# Estimates from a network trained on simulations for possibly hypothetical materials (not first-principles results)

## La4MgGe10Pd6Ru4 in P63mc
ML-r²SCAN results
bulk modulus under hydrostatic loading: 126 GPa

## YbTiIn₂O₈ in No. 13, temp. 300 K
ML-r²SCAN results
90% quantile of the κL-weighted phonon frequency distribution: 179 cm^-1

## Sr₂Pt₆SiP in No. 166
ML-r²SCAN results
product of electrical resistivity ρ and carrier mean free path λ: 20.8 ×10⁻¹⁶ Ω m²

## Sn₆AuN₃ in No. 11
ML-r²SCAN results
ρλ product along the best axis: 33.0 ×10⁻¹⁶ Ω m²

## VAsO3 in Pnma
ML-r2SCAN+U+rVV10 results
site magnetic moment (max.): 1.58 Bohr magnetons

## amorphous C60La40 oxide
ML-r2SCAN+rVV10 results
remark: a learned potential made the glass
average cation CN: 5.34

## BeAu2ZrTe4 in P-42m
ML-HSE06 results
atomic volume: 29.0 Å3/atom

## GaCr₃O₆ in No. 33
ML-HSE06 results
energy change from FM to the most stable non-FM ordering: -22 meV per magnetic atom

## Mg₃Co₃(AsO₄)₄ in No. 1
ML-r2SCAN+U and HSE06 results
largest longitudinal piezoelectric voltage constant: 25 mV m/N

## RbAu₃S₂ in No. 164
ML-r2SCAN+rVV10 results
maximum longitudinal phonon frequency at the Gamma point: 360 cm^-1

## CaTa6Be7Ge14O51 in P1
ML-r²SCAN results
frequency of the most intense IR-active phonon: 785 cm^-1

## Ta₇V₇GaMo in No. 123
ML-r²SCAN results
product of electrical resistivity ρ and carrier mean free path λ: 12.3 ×10⁻¹⁶ Ω m²